Estimates, from a fitted model

compound | ML-estimated average atomic volume [Å^3]
PbO0.01S0.99 = 26
InH2Tc2NCl3 = 18.3
SrH2O2 = 12.0
CeCuO2 = 16.8
Ge6Cl10O7 = 23
HfK2PbS4 = 26
NiBr4Li6O6 = 14.8
CaC6OS2H6Cl2 = 14.1
Er2Ni7P4 = 13.1
NaCaB5O9 = 10.9
Gd2Co12As7 = 13.8
Tl3CrS6 = 25
La2Y3Sb3O12 [Ia-3d] = 15.9
K0.99Rb0.01Nb3O8 = 14.9
AlCoPO4F = 10.9
VNCl8O [P21/c] = 25
Cu2Mo0.05S0.95O4 = 12.6
K2NiPO4F [P21/c] = 14.0
tetrachlorostannane = 32
BaZn3O4 = 14.0
LuMgCuP2 = 18.5
PrPtSnPb = 24
C6H4BrF2O = 12.1
LaNiTaS5 = 19.9